Estimates, from a fitted model

Each compound, then its ML-estimated characteristic Debye temperature [K]
SrGa0.3Al0.7Ge = 278
LaIr2Ge = 223
Na3NdP2S8 = 250
Ti4Co4B2 (P4/mbm) = 557
Mo1.24Mn3.76In3 (I4/mcm, #140) = 292
Ta3CrSe6 = 254
FeBr2F5 = 196
LaAgIn = 203
Ag3ZnVCO7 (P21/m, #11) = 256
HfNiSb = 284
CaO0.95S0.05 = 625
CrRhSn3 = 254
LaAs2Ir2 (I4/mmm, #139) = 265
ZnCu2PbS2Se2 = 241
Zr0.96Yb0.04 = 265
YbPt2Pb = 165
Ti0.91Al0.09 = 421
Lu39Ti7Ag2 = 187
HfAu1.2Al0.8 = 242
KMnN = 325
Fe3Rh5 = 401
Mn3FeSi = 498
Al0.03Ga0.97As = 343
ReC6 = 809
PtTmS = 239
BaZn2GaSb3 = 221
CdMo2Se4 = 223
LaOs3.8Ru0.2As12 = 359
MnOPd2 = 284
YbBe5 = 568
GaAsRh = 287
PbSe0.96Te0.04 (Fm-3m, #225) = 168